Learned estimates of DFT results for materials that may not exist

Calculations on AuGaWCr [F-43m] with ML-DFT (r2SCAN) yield a density of states at the Fermi level of 0.361 per eV per atom.